At the ML-r²SCAN level, Cr2Pt2Yb (space group #139) shows a Debye sound velocity v_D of 2.26 km/s.
At the ML-r2SCAN+rVV10 level, RhOF (space group Pmmn) shows a Debye sound velocity v_D of 3.17 km/s.
At the ML-r2SCAN+rVV10 level, C4H12RhNS5 (space group #9) shows a Debye sound velocity v_D of 1.94 km/s.
According to ML-r2SCAN+rVV10, SbSiSr (space group #139) has a Debye sound velocity v_D of 2.22 km/s.
According to ML-r2SCAN+U, CaCo3Li2O6 (space group #2) has a Debye sound velocity v_D of 4.39 km/s.
According to ML-r2SCAN+U, Co3F10Tl4 (space group #2) has a Debye sound velocity v_D of 1.67 km/s.
According to ML-r²SCAN, α-BaF6Zr has a Debye sound velocity v_D of 2.36 km/s.
At the ML-r²SCAN level, BO12Sn3Sr4 (space group #229) shows a Debye sound velocity v_D of 4.26 km/s.
At the ML-r²SCAN level, AlHfNSc2 (space group #216) shows a Debye sound velocity v_D of 4.27 km/s.
At the ML-r²SCAN level, Ag2ZnSn2 (space group P-3m1) shows a Debye sound velocity v_D of 1.55 km/s.
According to ML-r²SCAN, GaTi12V7Zn4 (space group #2) has a Debye sound velocity v_D of 3.35 km/s.
At the ML-r²SCAN level, CoHf5PdZr7 (space group #10) shows a Debye sound velocity v_D of 2.41 km/s.
According to ML-r²SCAN, ordered LaGa0.5Al0.5 (space group #123) has a Debye sound velocity v_D of 2.56 km/s.
At the ML-r²SCAN level, AlN2Nb4Sb (space group #55) shows a Debye sound velocity v_D of 3.62 km/s.
At the ML-r²SCAN level, MnRhRuSc (space group #47) shows a Debye sound velocity v_D of 3.43 km/s.
At the ML-r²SCAN level, CaGa2Si2Sr (space group #99) shows a Debye sound velocity v_D of 3.38 km/s.
According to ML-r²SCAN, CrCu8Fe (space group #5) has a Debye sound velocity v_D of 2.86 km/s.
According to ML-r²SCAN, TaWZn4 (space group #216) has a Debye sound velocity v_D of 3.35 km/s.
According to ML-r²SCAN, O3Sr3Zr2 (space group #12) has a Debye sound velocity v_D of 3.15 km/s.
According to ML-r²SCAN, Al3BaSr (space group #63) has a Debye sound velocity v_D of 2.83 km/s.
According to ML-r²SCAN, PdRhScZn (space group #47) has a Debye sound velocity v_D of 3.00 km/s.
According to ML-r²SCAN, SmP3O9 (space group C2221) has a Debye sound velocity v_D of 3.47 km/s.
According to ML-r²SCAN, Ca2Li12MgSn4 (space group #220) has a Debye sound velocity v_D of 3.29 km/s.
According to ML-r²SCAN, Au4BiMg5 (space group #123) has a Debye sound velocity v_D of 1.51 km/s.
At the ML-r2SCAN+rVV10 level, AuBa3Ir (space group #12) shows a Debye sound velocity v_D of 1.24 km/s.
According to ML-r2SCAN+rVV10, H14O4Si24 (space group #2) has a Debye sound velocity v_D of 3.14 km/s.
According to ML-r2SCAN+U, ZnNi2F6 (space group P42/mnm) has a Debye sound velocity v_D of 3.29 km/s.
According to ML-r²SCAN, ZrAg2Zn (space group P4mm) has a Debye sound velocity v_D of 2.27 km/s.
At the ML-r²SCAN level, CaAlRhGa2 (space group I-4m2) shows a Debye sound velocity v_D of 2.73 km/s.
At the ML-r²SCAN level, P7Re3 (space group #229) shows a Debye sound velocity v_D of 4.28 km/s.
At the ML-r²SCAN level, AlGaLaY (space group #38) shows a Debye sound velocity v_D of 2.78 km/s.
According to ML-r²SCAN, Ga5PtY6 (space group #197) has a Debye sound velocity v_D of 2.59 km/s.